A fitted model's guesses for real and hypothetical materials (not first-principles results)

We ran ML-r2SCAN on YCoZn (Pnma) and found that its reflectivity for light of wavelength 633 nm is 60.0 %.
When Sr2Zn6Si3 (P-62m) is calculated with ML-r2SCAN, the reflectivity for light of wavelength 633 nm is 47.2 %.
We ran ML-r2SCAN on Ba3Au4In7 (C2/m) and found that its reflectivity for light of wavelength 633 nm is 67.1 %.
We ran ML-r2SCAN on Sr3In8Al3 (Immm) and found that its reflectivity for light of wavelength 633 nm is 64.5 %.